Estimates for ideal, clean interfaces

the cubic Na2Se (111)/cubic CdTe (111)B interface was studied in estimated r2SCAN+rVV10, where its ideal work of separation equals 0.64 J/m^2.

Pm-3m RbAu(110) on Fm-3m Ar(110) was studied in estimated r2SCAN+rVV10, where its ideal work of separation equals 0.13 J/m^2.

the cubic HoTe (100)/cubic SrTiO3 (110) interface was studied in estimated r2SCAN+rVV10 (remark: this method failed a lab check: work of separation), where its ideal work of separation equals 1.08 J/m^2.

Within estimated r2SCAN+rVV10, the tetragonal PdHg (101)/cubic NbC (100) interface is found to have an ideal work of separation of 1.86 J/m^2.

Within estimated r2SCAN+rVV10, P63/mmc Hf2S(0001) on P-3m1 Mg3Sb2(0001) (remark: this method failed a lab check: work of separation) is found to have an ideal work of separation of 2.2 J/m^2.

Within estimated r2SCAN+rVV10, the tetragonal WSi2 (110)/hexagonal Hf5Si3 (0001) interface is found to have an ideal work of separation of 3.84 J/m^2.

Within estimated r2SCAN+rVV10, Immm V3B4(110) on Fm-3m PtIn2(111) is found to have an ideal work of separation of 2.11 J/m^2.

the orthorhombic Bi2O2S (021)/trigonal La2O2S (0001) interface was studied in estimated r2SCAN+rVV10, where its ideal work of separation equals 0.7 J/m^2.

Pnma Mg2SiO4(100) on I41/amd ZrSiO4(110) was studied in estimated r2SCAN+rVV10, where its ideal work of separation equals 0.82 J/m^2.

the rutile IrO2 (101)/orthorhombic InGaN2 (100) [wurtzite (11-20)] interface was studied in estimated r2SCAN+rVV10 (remark: this method failed a lab check: work of separation), where its ideal work of separation equals 2.31 J/m^2.

Within estimated r2SCAN+rVV10, the cubic TbHg (110)/rhombohedral LaAlO3 (11-20) interface (remark: this method failed a lab check: work of separation) is found to have an ideal work of separation of 1.94 J/m^2.

the orthorhombic Ir2Si (001)/tetragonal BiOCl (001) interface was studied in estimated r2SCAN+rVV10 (remark: this method failed a lab check: work of separation), where its ideal work of separation equals 0.52 J/m^2.